All results below come from a machine-learned surrogate that estimates what the named method would give; none is a calculation or measurement. Some random noise has been added.

Modelling one P atom in place of a host Si atom as a nearest neighbour of the Pd interstitial in SiO2 (P3221) (remark: all defects neutral) with ML-HSE06, one finds that the binding energy is about 1.9 eV.
If you need the trapping energy (energy released when the neutral cluster binds one more neutral interstitial) for the complex formed when interstitial N joins a monovacancy with one N substituted in its first shell in Ge (Fd-3m), ML-HSE06 gives 3.4 eV.
For a system consisting of B occupying one Si site in the first coordination shell of an interstitial Na atom in SiGe, ordered as zinc blende (the real alloy is random), the ML-HSE06 neutral-state binding energy is 0.8 eV.
Note on the amorphous HfO1.22N0.52/SiGe(001) interface with an interstitial Cr atom (remark: an idealized interface; a learned potential made the glass): minimum segregation energy (interface minus semiconductor interior, at the most favourable site) with ML-r2SCAN is -0.7 eV.
If ML-HSE06 is used for Te substituting for O as a nearest neighbour of an extra Mo atom between lattice sites in rutile TiO2, the resulting binding energy (neutral pair relative to its separate neutral parts, positive if bound) is -0.5 eV.
Checked the ML-HSE06 defect-pair binding energy for one O atom in an interstitial position and the Zn_i defect in adjacent positions in the MoS2 (P63/mmc) lattice (remark: all defects neutral) and got about 1.1 eV.
When the interface between Tl(0001) and W2C(111) (ζ-Fe2N structure) containing C at 1/3 monolayer coverage (remark: not checked against measurements) is treated with ML-r2SCAN, the interfacial work of separation is 1.0 J/m².
In ML-HSE06, the cluster binding energy (isolated neutral vacancy and dopants minus the neutral cluster) associated with the C2GeV complex in silicon is 1.6 eV.
For the defect-pair binding energy of the O interstitial directly beside an extra Zr atom between lattice sites in germanium (remark: all defects neutral), ML-HSE06 yields about 0.9 eV.
ML-r2SCAN separation energy per unit area (after relaxation, impurity kept on the side that minimizes the energy) for the Tl(0001)/MoSi2(001) (molybdenum disilicide structure) interface with 1.3e15 atoms/cm² of F (remark: not checked against measurements): 0.1 J/m².
Turning to a complex of a single Pd atom replacing Zn and substitutional P on the S site at nearest-neighbour separation in ZnS, the ML-HSE06 binding energy (neutral pair relative to its separate neutral parts, positive if bound) amounts to about 3.45 eV.
[ML-r2SCAN] The bulk-to-interface transfer energy (dopant energy at the best interface site minus that in the semiconductor) for an interstitial N atom at the interface of Si(001) with an overlayer of amorphous Al0.6Si0.4O1.7 (remark: an idealized interface; a learned potential made the glass) is -1.3 eV.
The ML-HSE06 result for the neutral-pair binding energy of a single Li interstitial paired with a single B atom replacing Be at nearest-neighbour distance in BeO is 1.7 eV.
When the Ge_B substitutional defect and F substituting for N in adjacent positions in the bulk hexagonal BN lattice is treated with ML-HSE06, the pair dissociation energy (energy needed to split the neutral pair into isolated neutral defects) is 4.9 eV.
ML-HSE06 | P substituting for O paired with an extra Ag atom between lattice sites at nearest-neighbour distance in SnO2 (remark: all defects neutral) | defect-defect binding energy | 2.1 eV
Note on Li substituting for Ge paired with the Li interstitial at nearest-neighbour distance in SiGe: pair binding energy (energy of the isolated neutral defects minus that of the neutral pair) with ML-HSE06 is 1.6 eV.
